Estimates, from a fitted model

# ML-estimated band gap [electron-volts]; ML-estimated volume per atom [Å^3]; ML-estimated characteristic Debye temperature [K]
Ni₆ZrP₆O₂₃: 4.3 11.05 600
TiSnS₄: 1.0 21.1 280
NiV₂YLi₃O₉: 2.4 11.18 520
InGa3Fe2B2O11: 2.7 10.33 520
C₃H₃O₆Y: 5.5 10.19 380
Dy₂P₆WS₁₄: 1.7 22.6 230
Nb6AgBr13 (P-1): 0.9 26.1 160
Cs₃Ta₉Te₄O₃₂: 3.7 15.44 320
Ti₂AlCs₃O₇: 4.4 17.98 300
Mg₀.₁Zn₂.₉P₂ (P4₂/nmc): 1.4 18.77 340
O13PRb3W3: 3.3 15.42 290
Ti₃Sm₂H₂O₁₀: 3.5 11.19 490
CsSn₀.₅₃Cu₀.₄₇Cl₃: 2.0 29.5 170
Er₄GaS₈Cu: 2.4 20.8 290
Mg₃PW₉N₁₃: 1.1 10.66 500
LaCsAuSe₃: 2.1 31.4 150
Li₂CaGeO₃.₉₈Se₀.₀₂: 5.6 10.95 550
Cs2SiS3: 3.9 32.9 150
LaTlSe₁.₉₂S₀.₀₈: 1.8 30.8 170
Sr₀.₉₆Ca₀.₀₄ZnO₂ (Pnma): 3.9 13.95 410
TaCu2AgSe4: 2.3 23.9 190
PtV0.99Zn0.01F6: 2.0 13.12 240
Bi₄.₈Sc₁.₂TeO₁₂: 2.9 14.59 290
Hg₀.₉₅Ga₀.₀₈P₀.₀₅Se₀.₉₂: 1.0 27.0 140